According to ML-DFT (r2SCAN), Ba5Ga2Sb6 [Pbam] has a r²SCAN bandgap excluding SOC of 0.18 eV. At the ML-DFT (r2SCAN) level, N12H10O2 [P21/c] shows a r²SCAN bandgap excluding SOC of 4.33 eV. According to ML-DFT (r2SCAN), Ge2SiO6 [C2/m] has a r²SCAN bandgap excluding SOC of 4.15 eV. At the ML-DFT (r2SCAN) level, CaAgPO4 [Cmcm] shows a r²SCAN bandgap excluding SOC of 2.63 eV. According to ML-DFT (r2SCAN), H2C8Cl2O3 [P21] has a r²SCAN bandgap excluding SOC of 2.76 eV. According to ML-DFT (r2SCAN), Sr2HgSbP [Cmc21] has a r²SCAN bandgap excluding SOC of 0.29 eV. At the ML-DFT (r2SCAN) level, CaInAlSe4 [Cmcm] shows a r²SCAN bandgap excluding SOC of 1.17 eV. According to ML-DFT (r2SCAN), BaLaSbO5 [I4/mmm] has a r²SCAN bandgap excluding SOC of 3.18 eV. According to ML-DFT (r2SCAN), BiIn2AlS6 [C2/c] has a r²SCAN bandgap excluding SOC of 1.93 eV. According to ML-DFT (r2SCAN), CaAu2Cl8 [I422] has a r²SCAN bandgap excluding SOC of 1.58 eV. According to ML-DFT (r2SCAN), BeGa2TeSe3 [P1] has a r²SCAN bandgap excluding SOC of 1.96 eV. According to ML-DFT (r2SCAN), Ca2GaSiP [P1] has a r²SCAN bandgap excluding SOC of 0.28 eV. According to ML-DFT (r2SCAN), TlSc(BO3)2 [R-3] has a r²SCAN bandgap excluding SOC of 2.92 eV. According to ML-DFT (r2SCAN), Ba8Sb5H [I-4] has a r²SCAN bandgap excluding SOC of 1.31 eV. According to ML-DFT (r2SCAN), LiCd2InSe4 [C2/c] has a r²SCAN bandgap excluding SOC of 1.47 eV. According to ML-DFT (r2SCAN), Li3Al3ZnAgAs2P2 [P1] has a r²SCAN bandgap excluding SOC of 0.90 eV. According to ML-DFT (r2SCAN), Sn4SrTe4Se [R3m] has a r²SCAN bandgap excluding SOC of 0.56 eV. At the ML-DFT (r2SCAN) level, Cs8LiInTc3Cl24 [C2/m] shows a r²SCAN bandgap excluding SOC of 1.85 eV. According to ML-DFT (r2SCAN), RbCdAgS2 [Pcca] has a r²SCAN bandgap excluding SOC of 2.31 eV. At the ML-DFT (r2SCAN) level, C8H8Ag2N4O5Se [P-1] shows a r²SCAN bandgap excluding SOC of 2.12 eV. At the ML-DFT (r2SCAN) level, Si12H28O4P2S4 [P-1] shows a r²SCAN bandgap excluding SOC of 4.28 eV. At the ML-DFT (r2SCAN) level, SbO2Br [Cmcm] shows a r²SCAN bandgap excluding SOC of 1.55 eV. At the ML-DFT (r2SCAN) level, Rb4Ag2BiSb [Amm2] shows a r²SCAN bandgap excluding SOC of 1.43 eV. According to ML-DFT (r2SCAN), CsAlGeO4 [Imm2] has a r²SCAN bandgap excluding SOC of 4.79 eV. According to ML-DFT (r2SCAN), NaAlF4 [Cmcm] has a r²SCAN bandgap excluding SOC of 7.89 eV. At the ML-DFT (r2SCAN) level, Pb2MgWO6 [Fm-3m] shows a r²SCAN bandgap excluding SOC of 2.88 eV. According to ML-DFT (r2SCAN), BiAl2Se4 [P4/nnc] has a r²SCAN bandgap excluding SOC of 2.60 eV. According to ML-DFT (r2SCAN), Lu2HfSnS6 [Pm] has a r²SCAN bandgap excluding SOC of 1.14 eV. At the ML-DFT (r2SCAN) level, C11H15N3O2 [C2/c] shows a r²SCAN bandgap excluding SOC of 3.16 eV. At the ML-DFT (r2SCAN) level, RaZn2(TaO4)2 [R-3] shows a r²SCAN bandgap excluding SOC of 4.54 eV. According to ML-DFT (r2SCAN), K2Ba2US6 [C2/m] has a r²SCAN bandgap excluding SOC of 1.27 eV. At the ML-DFT (r2SCAN) level, NaSrBi [Pnma] shows a r²SCAN bandgap excluding SOC of 1.01 eV.